{"formula": "Al3SiPt", "sg": "I4/m", "case": "(121) surface", "xc": "ML-r²SCAN", "surface formation energy [J m⁻²]": 1.06}
{"formula": "GaZnZrMg (001) surface", "sg": "Pmmm", "xc": "ML-GGA-PBEsol", "surface formation energy [J m⁻²]": 1.51}
{"formula": "TiScAlC", "sg": "P-3m1", "case": "(10-11) surface", "xc": "ML-r²SCAN", "surface formation energy [J m⁻²]": 1.71}
{"formula": "Mg2Rb2O3 (011) surface", "sg": "P21/c", "xc": "ML-r²SCAN", "surface formation energy [J m⁻²]": 0.59}